Estimates, from a fitted model

ML-estimated bandgap [eV]
S4 Sn1 Tl2 Zn1 = 1.88
As4 Eu3 In2 = 0.29
Bi3 Cd4 Gd1 O10 = 2.78
BaV0.12Ti5.88O13 (R-3) = 2.98
C4H19Cs17.1Cl1.9Hg7Si4Se19 = 2.54
KIn0.82Fe0.18O2 = 2.71
Ag1 Ca9 In7 Te20 = 1.38
BiRbSe3Zn = 1.38
In4Se2.25S0.75 = 0.72
HfS1.8Te0.2 = 1.11
Br4 In1 Rb1 = 3.84
Ba1 Fe1 H8 Ru2 = 1.77
Be1 Eu2 O10 Ti3 (I4/mmm) = 2.80
Cu2C5Br3N7 = 2.59
Ge0.06Pb0.9Se0.94S0.1 = 0.32
TlNdS2 = 2.06
La2 O4 Sr1 (I-43d) = 4.97
ZnN = 1.60
Co1 In1 O3 (P63/mmc) = 1.54
Ba4 Cl1 Sb3 Se8 = 1.48
CuCl1.8F0.2O6 = 3.34
Cd1 Fe2 S4 = 0.87
Li0.1Rb0.9TaTeO6 = 3.49
SrCu1.88SiAg0.12Se4 = 2.42
Ga1.9Cu0.15Se2.85 = 1.97
In1.88Al0.12O3 = 3.47
bismuth monochloride (C2/m) = 0.56
Fe0.17Zr0.94Ti0.06Se2 (P-3m1) = 0.37
Sb2 Si1 Zn1 = 1.18
Cr1 H4 Li2 O6 = 3.03
K2 Te3 Zn2 = 2.45
Ca6 S16 Zr5 = 2.05